Surrogate-model predictions for known or invented materials (not calculations):

ML-HSE run on K2YbMoO4(AsO4) (P-1) finished: estimated band gap = 4.7 eV
ML-HSE run on Na3Ac2Zr3Sc4GaO18 (P21/c) finished: estimated band gap = 5.4 eV
ML-HSE run on TlBiOSe (P4/nmm) finished: estimated band gap = 0.8 eV
ML-HSE run on MoInBa2F8 (No. 65) finished: estimated band gap = 3.3 eV
ML-HSE run on AuNi2Al10ScLa (No. 36) finished: estimated band gap = 0.0 eV
ML-HSE run on KSr2PuBr8 (P2/m) finished: estimated band gap = 3.4 eV
ML-HSE run on In2TlRbTe4 (No. 124) finished: estimated band gap = 1.5 eV
ML-HSE run on BeMg4Si5F30 (No. 2) finished: estimated band gap = 10.0 eV
ML-HSE run on ThSi2O6 (No. 12) finished: estimated band gap = 6.7 eV
ML-HSE run on ThNi3Si2 (C2/m) finished: estimated band gap = 0.0 eV
ML-HSE run on In5Cd10Cu4LiS20 (No. 3) finished: estimated band gap = 1.5 eV
ML-HSE run on SnMnSc2Na2S5 (No. 194) finished: estimated band gap = 1.3 eV